Machine-learning estimates, not calculations

{"compound": "monoclinic ZrO2", "system": "complex of the Sn_Zr substitutional defect and In on the Zr sublattice at nearest-neighbour separation", "method": "ML-estimated HSE06", "neutral-state association energy [eV]": 0.15}
{"compound": "bixbyite Y2O3", "system": "complex of an interstitial Co atom and interstitial Cl at nearest-neighbour separation", "method": "surrogate HSE06", "defect-pair binding energy for Cl_i(-1) + Co_i(0) → Cl_i–Co_i(-1) [eV]": 0.35}
{"compound": "m-HfO2", "system": "K at a Hf site next to a Li_i interstitial", "method": "estimated HSE06", "energy released by the reaction K_Hf(-3) + Li_i(+1) → K_Hf–Li_i(-2) [eV]": 1.07}
{"compound": "β-Ga2O3", "system": "Cd occupying one Ga site with an extra K atom between lattice sites as its nearest neighbour", "method": "ML-estimated HSE06", "binding energy (positive if they attract) (between neutral defects) [eV]": 3.9}